At the ML-r²SCAN level, a neutral Au vacancy in Au<sub>17</sub>Ag<sub>12</sub> (I-43m) (Au-rich) shows an E<sub>form</sub> of 0.50 eV. At the ML-r²SCAN level, the amorphous SiO<sub>2</sub>/IrTi interface (remark: a learned potential made the glass) shows an unrelaxed work of adhesion of 2.03 J m⁻². At the ML-r2SCAN+rVV10 level, a (010) slab of Zn<sub>12</sub>ITl<sub>3</sub>Bi<sub>8</sub>Te<sub>10</sub> (C2/c) shows an E<sub>surf</sub> of 0.42 J m⁻². At the ML-r²SCAN level, Nb<sub>4</sub>MnS<sub>8</sub> (P6<sub>3</sub>/mmc) (remark: without LO-TO splitting) shows a maximum zone-center phonon frequency (no LO-TO splitting) of 409 cm⁻¹. At the ML-HSE06 level, La5AsS4 (I41/amd) shows a predicted band-gap energy of 0.00 eV. At the ML-r²SCAN level, non-crystalline Ge<sub>56</sub>Sn<sub>28</sub>Se<sub>16</sub> (remark: a learned potential made the glass) shows an ε<sub>s</sub> of 28.4. According to ML-r²SCAN, Hf<sub>2</sub>SrNa<sub>2</sub>N<sub>4</sub> (R-3m) has a predicted band-gap energy of 1.02 eV. According to an ML model of a dielectric-dependent hybrid+SOC, the β-(Al<sub>0.375</sub>Ga<sub>0.625</sub>)<sub>2</sub>O<sub>3</sub>/β-Al<sub>0.75</sub>In<sub>0.25</sub>GaO<sub>3</sub> heterojunction, (−201) orientation, at the in-plane lattice constant of β-Al<sub>1.5</sub>Ga<sub>0.5</sub>O<sub>3</sub> (remark: this method failed a lab check) has a band offset CBM(β-Al<sub>0.75</sub>In<sub>0.25</sub>GaO<sub>3</sub>) − CBM(β-Al<sub>0.75</sub>Ga<sub>1.25</sub>O<sub>3</sub>) of -0.16 eV.